Estimates for ideal, clean interfaces

formula; theory; remark; ideal work of separation [J/m^2]
monoclinic Pt3Si(10-1) grown on hexagonal Ti2InN(0001); surrogate r2SCAN+rVV10; -; 4.93
AlB2-type ThNi2(10-10) grown on cubic gallium phosphide (110); surrogate r2SCAN+rVV10; this method failed a lab check: work of separation; 2.88
tetragonal barium trisulfide (101) grown on tetragonal Th2N2Te(101); surrogate r2SCAN+rVV10; -; 0.78
Ir(111) on VB(111) (CrB structure); surrogate r2SCAN+rVV10; this method has passed no lab check, and failed one on pairs that react; 5.08
cubic sodium fluoride (100) grown on rhombohedral LaCuO2(11-20); surrogate r2SCAN+rVV10; -; 0.49
orthorhombic CaAg(010) grown on cubic Pd13Te3(111); surrogate r2SCAN+rVV10; -; 2.95
1T-PtTe2(0001) grown on trigonal cadmium metaarsenate (10-10); surrogate r2SCAN+rVV10; this method failed a lab check: work of separation; 0.6
hexagonal nickel antimonide (0001) grown on PbFCl-type lanthanum fluorosulfide (001); surrogate r2SCAN+rVV10; this method failed a lab check: work of separation; 1.73
cubic rubidium auride oxide (110) grown on orthorhombic lanthanum ferrite (100); surrogate r2SCAN+rVV10; -; 0.88
Fm-3m NaCl(100) on I-42m Cu2CdGeTe4(001); surrogate r2SCAN+rVV10; -; 0.25
stannite-type Cu2CdSnTe4(001) grown on tetragonal barium titanate (100); surrogate r2SCAN+rVV10; -; 0.54
barium(110)/Si-terminated A15-type trivanadium silicide (111) stack; surrogate r2SCAN+rVV10; this method has passed no lab check, and failed one on pairs that react; 1.85
potassium(110)/fluorite-type thorium dioxide (110) stack; surrogate r2SCAN+rVV10; this method failed a lab check: a work of adhesion's change between two substrates; 0.55
CaCu5-type YCo5(10-10) grown on tetragonal Nb4O5(100); surrogate r2SCAN+rVV10; -; 4.41
cubic Laves phase YRh2(111) grown on hexagonal scandium diboride (0001); surrogate r2SCAN+rVV10; -; 5.67
R-3 SbI3(0001) on P63/mmc LaSeF(0001); surrogate r2SCAN+rVV10; -; 0.27